ScTa3N4 (space group R-3m) | ML-r2SCAN | interband ε2 (0.5 eV): 97
Fe9SiGe2 (space group Imm2) | ML-r2SCAN | interband ε2 (0.5 eV): 57
HfZr6Bi2 (space group P-62m) | ML-r2SCAN | interband ε2 (0.5 eV): 60
Ta10Mo5N18 (space group Pmm2) | ML-r2SCAN | interband ε2 (0.5 eV): 12
TaCoAl2 (space group P4/mmm) | ML-r2SCAN | interband ε2 (0.5 eV): 46
Co5AuS8 (space group P2/m) | ML-r2SCAN | interband ε2 (0.5 eV): 12
Ni3PtGe2 (space group Ibam) | ML-r2SCAN | interband ε2 (0.5 eV): 47
SrGaAl2 (space group R-3m) | ML-r2SCAN | interband ε2 (0.5 eV): 49